ML-r2SCAN+rVV10 predicts that C22H24O16Pr2 (P-1, #2) has a hole mass of 10.4 m_e.
ML-r2SCAN+rVV10 gives Si8H8F6N2O4S2 (Cc) a hole mass of 7.0 m_e.
ML-r²SCAN gives Ti3Ge2S6O4 (Pbcn, #60) a hole mass of 1.27 m_e.
ML-r2SCAN+rVV10 predicts that Pt(CuF2)F4 (C2/m, #12) has a hole mass of 7.4 m_e.
ML-r2SCAN+rVV10 predicts that NpICl6 (C2/m, #12) has a hole mass of 3.4 m_e.
ML-r²SCAN gives barium orthophosphate (P-1, #2) a hole mass of 8.8 m_e.
ML-r²SCAN gives Gd2Zn6Si5O19 (Imma, #74) a hole mass of 4.0 m_e.
ML-r²SCAN predicts that NiGe2F6 (Pa-3, #205) has a hole mass of 9.4 m_e.
ML-r²SCAN gives RaBiO3 (R3, #146) a hole mass of 3.8 m_e.
ML-r2SCAN+U+rVV10 predicts that Sc2VO4 (C2/m, #12) has a hole mass of 8.5 m_e.
ML-r2SCAN+rVV10 gives C5H5Rb (Pnma, #62) a hole mass of 5.3 m_e.
ML-r²SCAN gives HgGa2Se2S2 (P1, #1) a hole mass of 0.84 m_e.